Estimates, from a fitted model

Columns: ML-estimated index of refraction; ML-estimated highest phonon frequency [wavenumbers]; ML-estimated dielectric constant
Br$_2$H$_8$SeO$_4$: 1.64, 2989, 5.7
KAlH$_2$CO$_5$: 1.54, 3010, 5.8
Ag$_{0.02}$Li$_{0.98}$Cl [Fm$\bar{3}$m]: 1.64, 204, 11.0
Tm$_4$Si$_3$O$_{12}$: 1.77, 1029, 9.1
NaSmSe$_2$: 2.45, 179, 13.4
Y$_2$Mn$_3$Si$_3$O$_{12}$: 1.81, 999, 11.0
TlH$_3$As$_4$O$_2$N$_2$Se: 2.25, 1894, 11.0
LiFeF$_3$: 1.47, 557, 8.2